# Output of a DFT surrogate for materials that may not exist

ReB2/CdTe(001) by ML-r²SCAN -> areal energy density of the interface 2.68 J m⁻²
YGa on c-BN(001) by ML-r²SCAN -> areal energy density of the interface 2.73 J m⁻²
TaB2 on AlN(000-1) by ML-r²SCAN -> areal energy density of the interface 1.58 J m⁻²
ScZn/Si(110), with Sr segregation by ML-r²SCAN -> areal energy density of the interface -0.03 J m⁻²
LaC2/AlGaAs2(001) by ML-r²SCAN -> areal energy density of the interface -0.40 J m⁻²
In on F-terminated diamond(111) by ML-r²SCAN -> areal energy density of the interface -5.25 J m⁻²
Mo3Si/Ge(100) by ML-r²SCAN -> areal energy density of the interface 1.52 J m⁻²
TaRh3 on CdTe(110) by ML-r²SCAN -> areal energy density of the interface 1.19 J m⁻²
Ta2Ni/Ga2AsP(001) by ML-r²SCAN -> areal energy density of the interface 0.60 J m⁻²
NiGe/β-Ga2O3(010) by ML-r²SCAN -> areal energy density of the interface 1.74 J m⁻²
InBi/AlGaAs2(110) by ML-r²SCAN -> areal energy density of the interface 0.58 J m⁻²
TiB/Si(110) by ML-r²SCAN -> areal energy density of the interface 1.06 J m⁻²
Ta2Ni/GaN(10-10) by ML-r²SCAN -> areal energy density of the interface 1.17 J m⁻²
MgY/CdZnTe2(001) by ML-r²SCAN -> areal energy density of the interface -1.29 J m⁻²
TaIr on O-terminated diamond(111) by ML-r²SCAN -> areal energy density of the interface -3.34 J m⁻²
MgIn/InAs(110) by ML-r²SCAN -> areal energy density of the interface 0.21 J m⁻²
Y5Sn3/Si(111), with B segregation by ML-r²SCAN -> areal energy density of the interface 0.23 J m⁻²
Nb3Te on Ge(110) by ML-r²SCAN -> areal energy density of the interface 0.54 J m⁻²
RhSi/InAlAs2(001) by ML-r²SCAN -> areal energy density of the interface 1.24 J m⁻²
LaIr2/In2AsP(110) by ML-r²SCAN -> areal energy density of the interface 0.06 J m⁻²
Fe3Sn/4H-SiC(000-1) by ML-r²SCAN -> areal energy density of the interface 2.63 J m⁻²
Ca5Au2 on 6H-SiC(0001) by ML-r²SCAN -> areal energy density of the interface 1.43 J m⁻²
RuO2/InGaP2(001) by ML-r²SCAN -> areal energy density of the interface -2.03 J m⁻²
TaPt2/InAlP2(110) by ML-r²SCAN -> areal energy density of the interface 0.86 J m⁻²
ZrGe2 on β-Ga2O3(100) by ML-r²SCAN -> areal energy density of the interface -1.72 J m⁻²
TaMoN/BeTe(001) by ML-r²SCAN -> areal energy density of the interface 0.19 J m⁻²
Ta on InGaAs2(001) by ML-r²SCAN -> areal energy density of the interface 0.17 J m⁻²
CaSi2/BP(001) by ML-r²SCAN -> areal energy density of the interface 0.20 J m⁻²
Ti2Cu3/ZnSe(110) by ML-r²SCAN -> areal energy density of the interface 0.00 J m⁻²
MnSi/Ga2AsP(001) by ML-r²SCAN -> areal energy density of the interface 2.16 J m⁻²
TaAl3/Si(111), with Zr segregation by ML-r²SCAN -> areal energy density of the interface 0.78 J m⁻²
TiNi2Ga/N-terminated diamond(110) by ML-r²SCAN -> areal energy density of the interface 4.98 J m⁻²